largely disordered AgAl/a-Al2O3 interface; ML-DFT-r2SCAN (remark: a learned potential made the glass; this method failed a lab check); EWF: 3.74 eV
ZnCoAlTiN4 (C2/c); ML-DFT-HSE06; estimated energy band gap: 1.55 eV